compound	space group	system	method	remark	result
amorphous Fe55Co22Nb23	-	-	ML-r²SCAN	a learned potential made the glass	formation energy per atom 0.11 eV per atom
largely disordered LuZn on amorphous HfSiO4 with 2 O/nm² between them	-	-	ML-r²SCAN	a learned potential made the glass	unrelaxed W_sep 3.11 J/m^2
ordered Mg0.5Hg0.25Cd0.25Se	I-42m	substitutional lanthanum on the mercury site, in the growth limit that most favours this defect	ML-r²SCAN+rVV10 with HSE06 band edges	further charges may be stable	midgap formation energy 1.17 eV
Li2MnGeSe4	Pmn21	-	ML-r²SCAN+rVV10	-	electron effective mass 1.13 mₑ
YCuP2	P4/nmm	(102) face	ML-RPBE	-	E_ads(H) from RPBE -0.27 eV
amorphous Ge25In10Hf48Si17	-	-	ML-r²SCAN	a learned potential made the glass	static relative permittivity ε_r 18.4
Zn2TaN3	C2/m	tantalum self-interstitial	ML-r²SCAN with HSE06 band edges	further charges may be stable	(0/+1) donor level above the valence band 2.15 eV
F-43m GaSb(110) on P2/c Lu2WO6(100), fit 2	-	-	ML-r²SCAN+rVV10	this method failed a lab check	work of separation 0.65 J/m^2